Surrogate-model predictions

orthorhombic IrGe (101) on top of C11b TaNi₂ (001) was studied in ML-predicted r²SCAN+rVV10, where its ideal work of separation (W_sep) equals 4.02 J/m^2.

Within ML-predicted r²SCAN+rVV10, B2 TbZn (100) on top of tetragonal WSi₂ (001) is found to have an ideal work of separation (W_sep) of 3.45 J/m^2.

Within ML-predicted r²SCAN+rVV10, tetragonal TiGa₃ (101) on top of hexagonal MnSb (10-10) is found to have an ideal work of separation (W_sep) of 1.94 J/m^2.

Within ML-predicted r²SCAN+rVV10, Pm-3m YPd3(100) on I-42d CuInSe2(101) (remark: this method failed a lab check: work of separation) is found to have an ideal work of separation (W_sep) of 1.96 J/m^2.

Within ML-predicted r²SCAN+rVV10, face-centered cubic Pt (100) on top of CaFe2O4-type SrY₂O₄ (001) (remark: this method failed a lab check: work of separation) is found to have an ideal work of separation (W_sep) of 1.77 J/m^2.

Within ML-predicted r²SCAN+rVV10, Fm-3m ScS(100) on Pm-3m CoAl(110) is found to have an ideal work of separation (W_sep) of 1.85 J/m^2.

Within ML-predicted r²SCAN+rVV10, hexagonal Hf (0001) on top of hexagonal AlN (0001)A (remark: this method failed a lab check: work of separation) is found to have an ideal work of separation (W_sep) of 3.62 J/m^2.

Within ML-predicted r²SCAN+rVV10, cubic Ge (110) on top of rhombohedral NaHF₂ (01-12) is found to have an ideal work of separation (W_sep) of 0.27 J/m^2.

Within ML-predicted r²SCAN+rVV10, hexagonal Hf (0001) on top of cubic YPt₃ (110) is found to have an ideal work of separation (W_sep) of 5.48 J/m^2.

Within ML-predicted r²SCAN+rVV10, 3C-Ag (111) on top of tetragonal WSi₂ (110) is found to have an ideal work of separation (W_sep) of 2.3 J/m^2.

cubic HfO₂ (110) on top of orthorhombic ScAlO₃ (001) was studied in ML-predicted r²SCAN+rVV10, where its ideal work of separation (W_sep) equals 2.29 J/m^2.

cubic NiMnSb (110) on top of cubic Laves phase PrMg₂ (100) was studied in ML-predicted r²SCAN+rVV10, where its ideal work of separation (W_sep) equals 2.3 J/m^2.

Within ML-predicted r²SCAN+rVV10, orthorhombic Ru₅Si₃ (010) on top of cubic ZrB₁₂ (100) is found to have an ideal work of separation (W_sep) of 4.58 J/m^2.

cubic ZnS (110) on top of loellingite FeAs₂ (010) was studied in ML-predicted r²SCAN+rVV10, where its ideal work of separation (W_sep) equals 1.1 J/m^2.

Within ML-predicted r²SCAN+rVV10, hexagonal Re (10-10) on top of cubic TiIr₃ (111) is found to have an ideal work of separation (W_sep) of 5.34 J/m^2.

Within ML-predicted r²SCAN+rVV10, the CaO (110)–Nb (110) interface (remark: this method failed a lab check: a work of adhesion's change between two substrates) is found to have a separation work of 1.79 J/m^2.